Surrogate-model predictions

crystal  symmetry  case  method  migration barrier [eV]
3C-silicon carbide  F-43m, no. 216  diffusion of carbon-site bismuth via carbon vacancies, q=-2  estimated HSE06  5.25
rock-salt magnesium oxide  Fm-3m, no. 225  diffusion of magnesium-site lanthanum via magnesium vacancies, q=-1  surrogate HSE06  2.96
orthorhombic yttrium fluoride  Pnma, no. 62  diffusion of fluorine-site nitrogen via fluorine vacancies, q=-1  surrogate r²SCAN  0.86
wurtzite gallium nitride  P63mc, no. 186  B_i migration, q=-1  ML-predicted r²SCAN  1.8
β-silicon nitride  P63/m, no. 176  Pd_i migration, q=+2  surrogate r²SCAN  0.37
anatase titanium dioxide  I41/amd, no. 141  Si_i migration, q=+2  ML-r²SCAN  1.31
β-gallium oxide  C2/m, no. 12  Sr_i migration, q=+2  surrogate r²SCAN  0.86
LaAlO3  R-3c  vanadium migration by the interstitial mechanism, rhombohedral, charge +3  ML-predicted r²SCAN  2.12
polar orthorhombic hafnium oxide  Pca21, no. 29  Ag_i migration, q=+2  surrogate HSE06  1.72
HfSiO4  I41/amd  Pd migration by the interstitial mechanism, zircon-type, charge +1  estimated r²SCAN  0.51
α-quartz germanium dioxide  P3121, no. 152  Sr_i migration, q=+2  surrogate HSE06  0.41
α-quartz silica  P3221, no. 154  Mg_i migration, q=0  ML-r²SCAN  0.68
InP  F-43m  Ni migration by the interstitial mechanism, zinc-blende, charge +2  ML-estimated r²SCAN  0.89
diamond-cubic germanium  Fd-3m, no. 227  diffusion of germanium-site tin via germanium vacancies, q=0  estimated HSE06  1.02
rutile tin dioxide  P42/mnm, no. 136  H_i migration, q=-1  ML-predicted r²SCAN  0.58
diamond-cubic silicon  Fd-3m, no. 227  diffusion of silicon-site boron via silicon vacancies, q=+1  ML-predicted HSE06  2.25
ZnS  F-43m  La migration by the interstitial mechanism, zinc-blende, charge +3  ML-r²SCAN  1.31
ZnSe  F-43m  Re migration by the vacancy mechanism, zinc-blende, on Zn's site, paired with a vacancy of Zn, charge +3  ML-r²SCAN  2.06
zinc-blende ZnTe  F-43m, no. 216  Cd_i migration, q=0  estimated r²SCAN  0.71
fluorite-type nickel disilicide  Fm-3m, no. 225  diffusion of silicon-site platinum via silicon vacancies  ML-predicted r²SCAN  1.87
InGaZnO4  P2/m  Ti migration by the interstitial mechanism, ordered crystalline, charge +2  surrogate HSE06  1.13
zinc-blende boron arsenide  F-43m, no. 216  diffusion of boron-site barium via boron vacancies, q=-2  surrogate r²SCAN  3.65
rock-salt zirconium nitride  Fm-3m, no. 225  diffusion of zirconium-site arsenic via zirconium vacancies  ML-estimated r²SCAN  3.12
In2O3  Ia-3  Lu migration by the interstitial mechanism, bixbyite, charge +3  ML-r²SCAN  1.81
wurtzite zinc oxide  P63mc, no. 186  Al_i migration, q=+1  ML-estimated HSE06  1.1
zinc-blende aluminum arsenide  F-43m, no. 216  Pd_i migration, q=+2  ML-predicted HSE06  0.8